Neural-network predictions for materials that may not exist (not calculations).

According to ML-r2SCAN+rVV10, a-Ba₂₆.₉Ta₇.₆P₅.₆O₅₉.₉ (remark: a learned potential made the glass) has a modulus of elasticity of 44 GPa. According to ML-r²SCAN, a-CoYSiB (atomic ratio Co:Y:Si:B = 46:13:32:9) (remark: a learned potential made the glass; the modulus is about 15% above a fully relaxed glass's) has a modulus of elasticity of 151 GPa. According to ML-r2SCAN+rVV10, a-HfSi (atomic ratio Hf:Si = 53:47, 2.539 g/cc) (remark: a learned potential made the glass) has a modulus of elasticity of 161 GPa. According to ML-r2SCAN+rVV10, a-Si₂₁.₉Sr₈.₄Zr₄Al₂.₂O₆₃.₅ (remark: a learned potential made the glass) has a modulus of elasticity of 69 GPa. According to ML-r2SCAN+rVV10, a-Mg₂₅.₉Al₉.₈Ta₆.₈O₅₇.₅ (remark: a learned potential made the glass) has a modulus of elasticity of 129 GPa. At the ML-r2SCAN+rVV10 level, a-GePS (atomic ratio Ge:P:S = 19:11:70) (remark: a learned potential made the glass) shows a modulus of elasticity of 13 GPa. At the ML-r2SCAN+rVV10 level, a-Si₃₂.₂Ba₂.₈O₆₀.₄N₄.₅ (remark: a learned potential made the glass) shows a modulus of elasticity of 70 GPa. According to ML-r2SCAN+rVV10, a-Nb₂₁.₉Ta₅.₂Si₁.₇O₇₁.₂ (remark: a learned potential made the glass) has a modulus of elasticity of 68 GPa. At the ML-r2SCAN+rVV10 level, a-La₂₂Hf₁₀.₂B₅.₇O₆₂ (remark: a learned potential made the glass) shows a modulus of elasticity of 90 GPa. According to ML-r2SCAN+rVV10, a-SbSe (atomic ratio Sb:Se = 16:84) (remark: a learned potential made the glass) has a modulus of elasticity of 15 GPa. At the ML-r2SCAN+rVV10 level, a-Te₂₇.₄In₅.₁Si₁.₇O₆₅.₈ (remark: a learned potential made the glass) shows a modulus of elasticity of 48 GPa. At the ML-r2SCAN+rVV10 level, a-SbSeS (atomic ratio Sb:Se:S = 25:9:66) (remark: a learned potential made the glass) shows a modulus of elasticity of 17 GPa. According to ML-r2SCAN+rVV10, a-Si₃₃.₄Al₇.₈O₁₈.₈N₃₉.₉ (remark: a learned potential made the glass) has a modulus of elasticity of 203 GPa. According to ML-r2SCAN+rVV10, a-Lu₁₅.₅Si₁₅.₅La₅.₉O₆₃.₁ (remark: a learned potential made the glass) has a modulus of elasticity of 91 GPa. At the ML-r2SCAN+rVV10 level, amorphous La45C26N16H13 at 2.056 g/cm³ (remark: a learned potential made the glass) shows a modulus of elasticity of 57 GPa. According to ML-r2SCAN+rVV10, a-Al₁₃.₁B₁₀Y₇.₇Si₇.₇O₆₁.₅ (remark: a learned potential made the glass) has a modulus of elasticity of 89 GPa.